LaRu2(100) [Fd-3m] on a BaNb4O6(100) [P4/mmm] substrate by ML-r2SCAN+rVV10 => contact potential 0.09 eV
YNi2(111) [Fd-3m] on a VIr3(100) [Pm-3m] substrate by ML-r2SCAN+rVV10 => contact potential -1.60 eV
W(110) [Im-3m] on a Nb3B2(110) [P4/mbm] substrate by ML-r2SCAN+rVV10 => contact potential 0.12 eV
C2/c Cu6Sn5(100) on I4/mmm Pt2Si(101) by ML-r2SCAN+rVV10 => contact potential -0.51 eV
Ru5Si3(010) [Pbam] on a LaPt2(111) [Fd-3m] substrate by ML-r2SCAN+rVV10 => contact potential 1.07 eV
Cmcm NiB(111) on Fm-3m Ni(111) by ML-r2SCAN+rVV10 => contact potential 0.39 eV
LaCu2(0001) [P6/mmm] on a Co2Si(001) [Pnma] substrate, lattice match 2 by ML-r2SCAN+rVV10 => contact potential -0.57 eV
Fe2B(001) [I4/mcm] on a TaNi3(010) [Pmmn] substrate by ML-r2SCAN+rVV10 => contact potential 0.66 eV